SrTiRhAg$_{2}$ [I-4m2, tetragonal] by ML-r²SCAN => unscreened plasma frequency 3.11 eV
FrKB$_{2}$Br$_{8}$ [P-3, trigonal] by ML-r2SCAN+rVV10 => valence-band hole effective mass 5.6 m_e
In$_{23}$Sn$_{6.8}$Hf$_{4.9}$Al$_{3}$O$_{62.3}$ glass by ML-r²SCAN (remark: a learned potential made the glass) => zero-frequency dielectric constant 16.0
Ba$_{4}$Ru$_{2}$O$_{9}$(100) surface [P2$_{1}$/c, monoclinic], from the bulk band edges by ML-HSE06 => VBM depth below vacuum 3.61 eV
KRb3P4Pt3Au [I-4m2], neutral Pt vacancy, Pt-rich by ML-r²SCAN => E$_{form}$ 1.64 eV
Nb$_{5}$Rh [C2/m, monoclinic] by ML-r²SCAN => shear modulus 69 GPa
amorphous Te59Si34Ti7 oxide by ML-r²SCAN (remark: a learned potential made the glass) => zero-frequency dielectric constant 13.5
amorphous Ge15Si3Sb5S60Se17 by ML-HSE06 (remark: a learned potential made the glass) => estimated E$_{g}$ (without band tails) 2.74 eV
Na$_{2}$PdBr$_{4}$ [P4/mmm, tetragonal] by ML-r²SCAN => electron effective mass 0.73 m_e
Mg$_{2}$RuO$_{4}$ [P4$_{1}$22, tetragonal] by ML-r²SCAN => ion-clamped dielectric constant 5.62
amorphous Ge14Si30Te56 by ML-r²SCAN (remark: a learned potential made the glass) => zero-frequency dielectric constant 13.5
SrCaBeSbAs(130) surface [Cmc2$_{1}$, orthorhombic], from the bulk band edges by ML-HSE06 => VBM depth below vacuum 3.46 eV